1. GaAs [F-43m], Ni on Ga's site: ML-HSE (remark: further charges may be stable) (0/1−) acceptor level above the valence band 0.17 eV
2. Nb2NiRuSn2 [No. 122], ruthenium-site vacancy: ML-r2SCAN with HSE06 band edges (remark: further charges may be stable) (0/1−) acceptor level above the valence band 0.64 eV
3. As2Se3 [No. 14], fluorine-on-selenium substitution: ML-r2SCAN+rVV10 with HSE06 band edges (remark: further charges may be stable) (0/1−) acceptor level above the valence band 1.37 eV
4. O3SiZn [No. 15], nitrogen-on-oxygen substitution: ML-r2SCAN with HSE06 band edges (remark: further charges may be stable) (0/1−) acceptor level above the valence band 2.28 eV
5. wurtz-stannite Ag2CdS4Si, cadmium-site vacancy: ML-r2SCAN with HSE06 band edges (remark: further charges may be stable) (0/1−) acceptor level above the valence band 0.32 eV
6. F4In2MgO6Pb4 [No. 2], fluorine-site vacancy: ML-r2SCAN with HSE06 band edges (remark: further charges may be stable) (0/1−) acceptor level above the valence band 3.06 eV
7. Ba3HgS4 [No. 215], sulfur-on-mercury antisite: ML-r2SCAN+rVV10 with HSE06 band edges (remark: further charges may be stable) (0/1−) acceptor level above the valence band 1.59 eV
8. As5Co5Ta4 [No. 82], silicon-on-arsenic substitution: ML-r2SCAN with HSE06 band edges (remark: further charges may be stable) (0/1−) acceptor level above the valence band 0.98 eV
9. FeLi3N2 [No. 53], lithium-site vacancy: ML-r2SCAN with HSE06 band edges (remark: further charges may be stable) (0/1−) acceptor level above the valence band 0.55 eV
10. Mn2Se9 [No. 2], phosphorus-on-selenium substitution: ML-HSE (remark: further charges may be stable) (0/1−) acceptor level above the valence band 0.80 eV
11. Hg4S3Se [No. 152], fluorine-on-sulfur substitution: ML-HSE (remark: further charges may be stable) (0/1−) acceptor level above the valence band 1.53 eV
12. Ga2GeMgN4 [No. 121], carbon-on-nitrogen substitution: ML-r2SCAN with HSE06 band edges (remark: further charges may be stable) (0/1−) acceptor level above the valence band 1.80 eV